Machine-learning estimates, not calculations

Compound	Theory	Remark	Result
LaCu₂(101̄1)/Mn₂Au(103) interface	ML-r2SCAN+rVV10	-	work of separation (WoS) 2.3 J/m2
P63/mcm Ti5Si3(10-11) on P-3m1 SrMg2Sb2(10-11)	ML-r2SCAN+rVV10	this method failed a lab check: work of separation	work of separation (WoS) 1.6 J/m2
hafnium carbide (100)/AlInAs₂(100) [zincblende (110)] interface	ML-r2SCAN+rVV10	this method failed a lab check: work of separation	work of separation (WoS) 1.4 J/m2
dizirconium silicide (101)/beryllium oxide (101̄0) interface	ML-r2SCAN+rVV10	this method failed a lab check: work of separation	work of separation (WoS) 1.1 J/m2
sodium(110) bonded to γ-LiAlO2-structured lithium aluminate (100)	ML-r2SCAN+rVV10	this method failed a lab check: a work of adhesion's change between two substrates	interfacial cleavage energy 0.3 J/m2
cobalt monoboride (210)/PtIn₂(111) interface	ML-r2SCAN+rVV10	-	work of separation (WoS) 2.1 J/m2
Pm-3m ThTe(111) on R-3c Al2O3(0001)	ML-r2SCAN+rVV10	this method failed a lab check: work of separation	work of separation (WoS) 1.9 J/m2
P63/mmc Tl(10-10) on R-3 MgPdF6(01-12)	ML-r2SCAN+rVV10	this method failed a lab check: work of separation	work of separation (WoS) 2.7 J/m2
TaIr₃(111)/actinium(111) interface	ML-r2SCAN+rVV10	-	work of separation (WoS) 3.5 J/m2
titanium disilicide (010) [Fddd]/RbHoSe₂(101̄4) interface	ML-r2SCAN+rVV10	this method failed a lab check: work of separation	work of separation (WoS) 0.7 J/m2
Cmcm ZrSi2(001) on Fm-3m Ag(110)	ML-r2SCAN+rVV10	-	work of separation (WoS) 2 J/m2
Sn(100) on Bi2O3(−101) (bismite structure)	ML-r2SCAN+rVV10	this method failed a lab check: a work of adhesion's change between two substrates	interfacial cleavage energy 0.6 J/m2
Nb₃S₄(112̄0)/V₃Ge(111) interface	ML-r2SCAN+rVV10	-	work of separation (WoS) 2.5 J/m2
I4/mcm Zr2Si(001) on Cmcm V2B3(010)	ML-r2SCAN+rVV10	-	work of separation (WoS) 5.3 J/m2
Ta₆S(101̄)/NiSi₃P₄(102) interface	ML-r2SCAN+rVV10	this method failed a lab check: work of separation	work of separation (WoS) 2.7 J/m2
dititanium carbide (110)/uranium trioxide (110) interface	ML-r2SCAN+rVV10	this method failed a lab check: work of separation	work of separation (WoS) 4 J/m2